Output of a DFT surrogate for materials that may not exist (not simulated directly):

Formula & Symmetry & System & Theory & Remark & Result \\
\hline
BVO & No. 141 & N$_{O}$ & ML-r²SCAN with HSE06 band edges & further charges may be stable & trap level E$_t$ − E$_v$ (0/-1) 1.2 eV \\
Ho6Gd2AsSe3 & C2/m & - & ML-r²SCAN+rVV10 & 4f levels left out & estimated E$_{gap}$ 0.0 eV \\
(010) LiPdZn$_4$ surface & No. 63 & - & ML-r²SCAN+rVV10 & - & E$_{vac}$ − E$_F$ 4.1 eV \\
Lu$_3$MgZrN$_5$ & No. 156 & N$_{i}$ & ML-DD-RSH-CAM & further charges may be stable & trap level E$_t$ − E$_v$ (+1/0) 0.8 eV \\
amorphous indium zirconium hafnium oxide (In$_{0.88}$Zr$_{0.06}$Hf$_{0.06}$O$_{1.56}$) & - & - & ML-r²SCAN+rVV10 & a learned potential made the glass & formation energy -2.0 eV per atom \\
C$_{13}$H$_{12}$Br$_2$F$_4$OPb & No. 2 & - & ML-r²SCAN+rVV10 & - & m$_h$* 6 m_e \\
La$_5$Ag$_2$N$_2$ & No. 46 & - & ML-r²SCAN+rVV10 & - & estimated E$_{gap}$ 0.0 eV \\
InNbGeO$_5$(GeO$_3$) & No. 29 & - & ML-DFT (r2SCAN) & - & static k value 22 \\
Sc3RhB2 & Pnma & (102) surface & ML-DFT (r2SCAN) & - & E$_{vac}$ − E$_F$ 3.2 eV \\
β-(Al$_{0.375}$Ga$_{0.625}$)$_2$O$_3$/β-AlIn$_{0.5}$Ga$_{0.5}$O$_3$ heterostructure, (010) orientation, at the in-plane lattice constant of β-AlIn$_{0.25}$Ga$_{0.75}$O$_3$ & - & - & an ML model of a dielectric-dependent hybrid + SOC & this method failed a lab check & band offset CBM(β-AlIn$_{0.5}$Ga$_{0.5}$O$_3$) − CBM(β-Al$_{0.75}$Ga$_{1.25}$O$_3$) -0.8 eV \\
Sr$_3$Os$_2$O$_{10}$ & No. 161 & - & ML-DFT (r2SCAN) & - & ion-clamped dielectric constant 6.4 \\
a-S-As (44 at.% As, balance S) & - & - & an ML model of a learned potential & - & density (d) 3.1 g/cc \\
(10-10) NaNb$_2$B$_6$ surface & No. 191 & - & ML-r²SCAN+rVV10 & - & E$_{vac}$ − E$_F$ 3.8 eV \\
1L-MoS$_2$ in contact with Pt(100) & - & - & ML-r²SCAN+rVV10 with HSE06 band edges & this method failed a lab check & n-type SBH 0.9 eV \\
ordered SnS$_{0.25}$Se$_{1.75}$ & No. 160 & - & ML-DFT (r2SCAN) & - & estimated E$_{gap}$ 0.6 eV \\
Y4SnTe4 & C2/m & - & ML-r²SCAN+rVV10 & - & B$_0$ 42 GPa \\